{"compound": "Ag5Mo4SbO16", "space_group": "P-1", "system": "neutral O vacancy, O-rich", "method": "ML-r²SCAN", "formation energy [eV]": 3.46}
{"compound": "Ni2Ge", "space_group": "P-62m", "system": "neutral Ni vacancy, Ni-rich", "method": "ML-r²SCAN", "formation energy [eV]": 0.49}
{"compound": "hexagonal SrRh5", "space_group": "#191", "system": "neutral strontium-site vacancy, under strontium-rich conditions", "method": "ML-r²SCAN", "formation energy [eV]": 4.52}
{"compound": "hexagonal V4GaSeC2", "space_group": "#187", "system": "neutral gallium-site vacancy, under gallium-rich conditions", "method": "ML-r²SCAN", "formation energy [eV]": 1.81}
{"compound": "tetragonal Mg4Fe3Cu4Ag4Pd", "space_group": "#99", "system": "neutral palladium-site vacancy, under palladium-rich conditions", "method": "ML-r²SCAN", "formation energy [eV]": 1.51}
{"compound": "hexagonal Y3RhZn5", "space_group": "#189", "system": "neutral yttrium-site vacancy, under yttrium-rich conditions", "method": "ML-r²SCAN", "formation energy [eV]": 2.92}
{"compound": "monoclinic Rb2SbB3O8", "space_group": "#14", "system": "neutral rubidium-site vacancy, under rubidium-rich conditions", "method": "ML-r²SCAN", "formation energy [eV]": 5.45}
{"compound": "SePd3", "space_group": "P3m1", "system": "neutral Se vacancy, Se-rich", "method": "ML-r²SCAN", "formation energy [eV]": 2.12}
{"compound": "CaFeScO4", "space_group": "P21/c", "system": "neutral O vacancy, O-rich", "method": "ML-r²SCAN", "formation energy [eV]": 4.62}
{"compound": "hexagonal Y8ZnIn3", "space_group": "#186", "system": "neutral yttrium-site vacancy, under yttrium-rich conditions", "method": "ML-r²SCAN", "formation energy [eV]": 1.30}
{"compound": "monoclinic BaAl2HfO6", "space_group": "#15", "system": "neutral hafnium-site vacancy, under hafnium-rich conditions", "method": "ML-r²SCAN", "formation energy [eV]": 16.49}
{"compound": "monoclinic ordered MgSn0.5Si0.5N2", "space_group": "#6", "system": "neutral silicon-site vacancy, under silicon-rich conditions", "method": "ML-r²SCAN", "formation energy [eV]": 7.97}
{"compound": "monoclinic ordered Sr0.6Ca0.4O", "space_group": "#12", "system": "neutral calcium-site vacancy, under calcium-rich conditions", "method": "ML-r²SCAN", "formation energy [eV]": 8.55}
{"compound": "monoclinic Cu7Ni3", "space_group": "#12", "system": "neutral copper-site vacancy, under copper-rich conditions", "method": "ML-r²SCAN", "formation energy [eV]": 1.22}
{"compound": "CuZn2AlSe4", "space_group": "P-1", "system": "neutral Cu vacancy, Cu-rich", "method": "ML-r²SCAN", "formation energy [eV]": 0.39}
{"compound": "orthorhombic MgZrO3", "space_group": "#62", "system": "neutral magnesium-site vacancy, under magnesium-rich conditions", "method": "ML-r²SCAN", "formation energy [eV]": 8.65}
{"compound": "orthorhombic Zn3AsN", "space_group": "#62", "system": "neutral nitrogen-site vacancy, under nitrogen-rich conditions", "method": "ML-r²SCAN", "formation energy [eV]": 1.38}
{"compound": "La2YCuO5", "space_group": "P21", "system": "neutral O vacancy, O-rich", "method": "ML-r²SCAN", "formation energy [eV]": 4.94}
{"compound": "K2Ba3SiS6O8", "space_group": "P31c", "system": "neutral Ba vacancy, Ba-rich", "method": "ML-r²SCAN", "formation energy [eV]": 8.37}
{"compound": "orthorhombic Hf3Zn4Ge4", "space_group": "#71", "system": "neutral hafnium-site vacancy, under hafnium-rich conditions", "method": "ML-r²SCAN", "formation energy [eV]": 0.66}
{"compound": "IrO2", "space_group": "Pnnm", "system": "neutral O vacancy, O-rich", "method": "ML-r²SCAN", "formation energy [eV]": 3.65}
{"compound": "Cd2WMo5S8", "space_group": "P1", "system": "neutral S vacancy, S-rich", "method": "ML-r2SCAN+rVV10", "formation energy [eV]": 3.19}
{"compound": "tetragonal ordered Mg0.8Cd0.2S", "space_group": "#87", "system": "neutral sulfur-site vacancy, under sulfur-rich conditions", "method": "ML-r²SCAN", "formation energy [eV]": 3.38}
{"compound": "orthorhombic SbCrSe3", "space_group": "#62", "system": "neutral selenium-site vacancy, under selenium-rich conditions", "method": "ML-r2SCAN+rVV10", "formation energy [eV]": 2.07}